Compound	Symmetry	Functional	Result
Al$_{4}$CoMnSc$_{5}$	P$\bar{6}$m2, No. 187	ML-DFT (r2SCAN)	elastic stiffness constant C$_{12}$ 53 GPa
Sr2LaAg5S6	C2/m	ML-DFT (r2SCAN)	polaronic electron mass 0.59 m_e